Task: estimate the ML-HSE06 + spin-orbit coupling result for In0.3125Al0.125Ga0.5625P0.6875Sb0.3125/In0.375Al0.5Ga0.125P0.9375Sb0.0625 on GaAs(001) (remark: this method failed a lab check).
Answer: conduction band offset ΔEc (positive if lower in In0.3125Al0.125Ga0.5625P0.6875Sb0.3125) -0.17 eV

Q: What does ML-HSE06 + spin-orbit coupling give for Cd0.25Mg0.75Se0.6875Te0.3125/In0.5Al0.5As on In0.75Al0.25As(001) (remark: this method failed a lab check)?
A: The conduction band offset ΔEc (positive if lower in Cd0.25Mg0.75Se0.6875Te0.3125) is -0.33 eV.

Task: estimate the ML-HSE06 + spin-orbit coupling result for the In0.625Ga0.375P/GaAs0.3125P0.6875 heterojunction, pseudomorphic on GaAs(001) (remark: this method failed a lab check).
Answer: conduction band offset ΔEc (positive if lower in In0.625Ga0.375P) 0.14 eV

Q: What does ML-HSE06 + spin-orbit coupling give for the Hg0.25Mg0.75S0.5625Te0.4375/In0.25Al0.75Sb heterojunction, pseudomorphic on AlAs0.4375Sb0.5625(001) (remark: this method failed a lab check)?
A: The conduction band offset ΔEc (positive if lower in Hg0.25Mg0.75S0.5625Te0.4375) is 0.56 eV.

Q: What does ML-HSE06 + spin-orbit coupling give for the InSb/In0.5625Ga0.4375As heterojunction, pseudomorphic on In0.25Al0.75As(001) (remark: this method failed a lab check)?
A: The conduction band offset ΔEc (positive if lower in InSb) is -0.24 eV.

Task: estimate the ML-HSE06 + spin-orbit coupling result for the GaP/AlAs0.8125Sb0.1875 heterojunction, pseudomorphic on AlP0.5625Sb0.4375(001) (remark: this method failed a lab check).
Answer: conduction band offset ΔEc (positive if lower in GaP) 0.25 eV

Task: estimate the ML-HSE06 + spin-orbit coupling result for the Si0.15625Ge0.84375/Si0.875Sn0.125 heterojunction, pseudomorphic on Si0.5Ge0.5(001) (remark: this method failed a lab check).
Answer: conduction band offset ΔEc (positive if lower in Si0.15625Ge0.84375) -0.37 eV

Task: estimate the ML-HSE06 + spin-orbit coupling result for the Zn0.4375Cd0.5625Se/GaAs0.625P0.0625Sb0.3125 heterojunction, pseudomorphic on GaAs(001) (remark: this method failed a lab check).
Answer: conduction band offset ΔEc (positive if lower in Zn0.4375Cd0.5625Se) 0.45 eV

Q: What does ML-HSE06 + spin-orbit coupling give for AlP/AlAs0.5625P0.4375 on GaAs(001) (remark: this method failed a lab check)?
A: The conduction band offset ΔEc (positive if lower in AlP) is 0.23 eV.

Task: estimate the ML-HSE06 + spin-orbit coupling result for Zn0.5Mg0.5S0.0625Se0.9375/In0.625Ga0.375P on Ge(110) (remark: this method failed a lab check).
Answer: conduction band offset ΔEc (positive if lower in Zn0.5Mg0.5S0.0625Se0.9375) -0.23 eV

Task: estimate the ML-HSE06 + spin-orbit coupling result for the AlSb/CdSe0.3125Te0.6875 heterojunction, pseudomorphic on InP(001) (remark: this method failed a lab check).
Answer: conduction band offset ΔEc (positive if lower in AlSb) -0.61 eV

Q: What does ML-HSE06 + spin-orbit coupling give for the GaP0.25Sb0.75/In0.1875Al0.8125P heterojunction, pseudomorphic on InP(001) (remark: this method failed a lab check)?
A: The conduction band offset ΔEc (positive if lower in GaP0.25Sb0.75) is -0.36 eV.

Task: estimate the ML-HSE06 + spin-orbit coupling result for In0.25Al0.125Ga0.625As/In0.5Al0.125Ga0.375As on CdS0.8125Te0.1875(001) (remark: this method failed a lab check).
Answer: conduction band offset ΔEc (positive if lower in In0.25Al0.125Ga0.625As) -0.08 eV

Q: What does ML-HSE06 + spin-orbit coupling give for the ZnTe/ZnSe heterojunction, pseudomorphic on AlP0.75Sb0.25(001) (remark: this method failed a lab check)?
A: The conduction band offset ΔEc (positive if lower in ZnTe) is -0.56 eV.

Q: What does ML-HSE06 + spin-orbit coupling give for the Si0.8125Ge0.1875/Si0.96875Ge0.03125 heterojunction, pseudomorphic on GaAs(001) (remark: this method failed a lab check)?
A: The conduction band offset ΔEc (positive if lower in Si0.8125Ge0.1875) is -0.11 eV.

Task: estimate the ML-HSE06 + spin-orbit coupling result for the In0.75Ga0.25P/In0.25Al0.1875Ga0.5625As heterojunction, pseudomorphic on In0.75Ga0.25P(001) (remark: this method failed a lab check).
Answer: conduction band offset ΔEc (positive if lower in In0.75Ga0.25P) -0.03 eV